Rough figures, taken from calculations and perturbed at random.

The approximate r2SCAN+rVV10 with HSE06 band edges functional places the ΔEv (LaP relative to CsBr) for cubic LaP(100)/cubic CsBr(100) at about 3.63 eV.
At the approximate r2SCAN meta-GGA level, the Em (3D) for Mg interstitial migration in diamond-cubic silicon (charge state +2) is about 1.52 eV.
The [0 0 1] migration barrier for Be interstitial migration in β-silicon nitride (charge state +2), according to approximate HSE06 hybrid DFT, is 0.38 eV.
Result for Al on In's site next to N on O's site in bixbyite In2O3 (Ia-3), approximate PBE0 level, (−/0) charge transition level above the VBM: 2.18 eV.
The approximate r2SCAN meta-GGA result for the migration energy in the (1 0 0) plane of Fe migration by the interstitial mechanism in ZrO2 (P21/c, monoclinic, charge 0, unpaired electrons: 2) is 2.31 eV.
The short answer is that the approximate HSE06 hybrid DFT association energy for neutral defects (positive = bound) for the O–Hf complex (O_i–Hf_Y) in cubic yttrium oxide (Ia-3, no. 206) is about 3.42 eV.
The approximate r2SCAN meta-GGA prediction for the activation energy for diffusion of migration of the Ge_Nb–V_Nb pair in bcc niobium is about 3.3 eV.
Applied to Ta migration by the interstitial mechanism in YOF (R-3m, rhombohedral, charge +5) (remark: In r2SCAN a form with the displaced host atom further from the guest, or the host further rearranged, lies up to 0.3 eV below the lowest compact form; In r2SCAN the search met a form with two or more host atoms on other elements' sites, 3.6 eV under the path's top; The r2SCAN search in 96 sites also met a path whose top is at only about 2.0 eV), approximate r2SCAN meta-GGA gives the migration energy in the (0 0 1) plane as 3.37 eV.
With approximate r2SCAN meta-GGA, the E_seg (relative to bulk Al0.25Ga0.75As) for C_As at the Al0.25Ga0.75As/GaAs(001) interface (1.56×10¹⁴ cm⁻²) is -0.06 eV.
The Em (3D) that approximate HSE06 hybrid DFT assigns to Mg interstitial migration in ordered zinc-blende Si0.5Ge0.5 (charge state +2) is 1.2 eV.
Approximate HSE06 hybrid DFT E_seg (relative to bulk GaSb) for Te in place of Sb at the interface of InAs on GaSb(001) (1.33×10¹⁴ per cm²): -0.13 eV.
For the energy change on moving the impurity from bulk germanium to the interface for the Li interstitial at the interface between Ge and the Si(001) substrate (1.69×10¹⁴ cm⁻²), the approximate r2SCAN meta-GGA value is about -0.13 eV.
For a system consisting of the F interstitial at the interface between Ge and the Si(001) substrate (0.84×10¹⁴ cm⁻²), the approximate r2SCAN meta-GGA energy change on moving the impurity from bulk germanium to the interface is -0.01 eV.
Within the approximate r2SCAN (VASP, relaxed, force limit: 0.01) approximation, the shift in the Schottky barrier for electrons for Al for Si in plane 2 (site 4, with 1 Ti and 4 Si as neighbours) at a contact of amorphous Ti0.50Si0.50 on Si, sample 4 takes the value about 0.34 eV.
For the E_seg (relative to bulk InP) for S in place of As or P at the interface of In0.5Ga0.5As on InP(001) (1.43×10¹⁴ per cm²), the approximate HSE06 hybrid DFT value is about 0.00 eV.
